# Output of a DFT surrogate for known or invented materials

Calculations on the neutral V_O defect in NaGd2FeO6 (sodium gadolinium iron oxide) (P21/c) (O-rich) with ML-r2SCAN+rVV10 yield a ΔEf of 2.6 eV. Calculations on a neutral S vacancy in PdSnS3 (C2/m) (S-rich) with ML-r2SCAN meta-GGA yield a ΔEf of 1.6 eV. With ML-r2SCAN meta-GGA, we obtain for a neutral Au vacancy in Zr4Au3 (P6/mmm) (Au-rich) a ΔEf of 2.3 eV. With ML-r2SCAN meta-GGA, we obtain for the neutral V_Bi defect in BiScO3 (bismuth scandium oxide) (R3c) (Bi-rich) a ΔEf of 6.0 eV. With ML-r2SCAN meta-GGA, we obtain for the neutral V_N defect in SrHfN2 (strontium hafnium nitride) (P43212) (N-rich) a ΔEf of 4.1 eV. Calculations on the neutral V_Zn defect in intermetallic La4ScZn5 (P4/mmm) (Zn-rich) with ML-r2SCAN meta-GGA yield a ΔEf of 1.0 eV. Calculations on the neutral V_Ba defect in BaGeTeO6 (P-6c2) (Ba-rich) with ML-r2SCAN meta-GGA yield a ΔEf of 12.7 eV. With ML-r2SCAN+U, we obtain for the neutral V_O defect in Ni5HfO4(CO3)2 (Pnma) (O-rich) a ΔEf of 4.5 eV. With ML-r2SCAN meta-GGA, we obtain for the neutral V_Pt defect in YPt4Si2 (yttrium platinum silicide) (P42/mnm) (Pt-rich) a ΔEf of 1.4 eV. Calculations on the neutral V_Ni defect in NiPtSb (nickel platinum antimonide) (P21/m) (Ni-rich) with ML-r2SCAN meta-GGA yield a ΔEf of 0.1 eV. With ML-r2SCAN meta-GGA, we obtain for the neutral V_Pd defect in intermetallic NaPd3InMg (P3m1) (Pd-rich) a ΔEf of 0.9 eV. Calculations on the neutral V_Sc defect in Sc3IrC4 (scandium iridium carbide) (Immm) (Sc-rich) with ML-r2SCAN meta-GGA yield a ΔEf of 4.2 eV. With ML-r2SCAN meta-GGA, we obtain for the neutral V_Ta defect in FrCa2Ta3O10 (francium calcium tantalum oxide) (P4/mmm) (Ta-rich) a ΔEf of 14.8 eV. With ML-r2SCAN meta-GGA, we obtain for the neutral V_Zn defect in ZnInSbTe (R3m) (Zn-rich) a ΔEf of 1.6 eV. With ML-r2SCAN meta-GGA, we obtain for a neutral O vacancy in Sr7Mg5Si8O28 (P1) (O-rich) a ΔEf of 5.6 eV. Calculations on the neutral V_Be defect in K4BeSb2 (potassium beryllium antimonide) (R-3m) (Be-rich) with ML-r2SCAN meta-GGA yield a ΔEf of 1.3 eV. Calculations on the neutral V_S defect in PtP2S6 (C2/m) (S-rich) with ML-r2SCAN+D4 yield a ΔEf of 1.2 eV. Calculations on a neutral Na vacancy in Na2Mg5B4N8 (C222) (Na-rich) with ML-r2SCAN meta-GGA yield a ΔEf of 2.9 eV. Calculations on the neutral V_Zn defect in intermetallic Be3PdZn2 (Pmmm) (Zn-rich) with ML-r2SCAN meta-GGA yield a ΔEf of 0.8 eV. With ML-r2SCAN+rVV10, we obtain for the neutral V_Y defect in Li2Y2Ag4Sb6Te15 (Pma2) (Y-rich) a ΔEf of 5.3 eV. With ML-r2SCAN+rVV10, we obtain for the neutral V_Ta defect in Ta10As3Se2 (Cmme) (Ta-rich) a ΔEf of 1.4 eV. With ML-r2SCAN+rVV10, we obtain for a neutral S vacancy in Sc4BSeS2 (I-4m2) (S-rich) a ΔEf of 4.9 eV. With ML-r2SCAN meta-GGA, we obtain for the neutral V_Fe defect in intermetallic CrFe2Ni (I-4m2) (Fe-rich) a ΔEf of 1.9 eV. With ML-r2SCAN meta-GGA, we obtain for a neutral O vacancy in Ba5Ta4O15 (P-3m1) (O-rich) a ΔEf of 6.4 eV.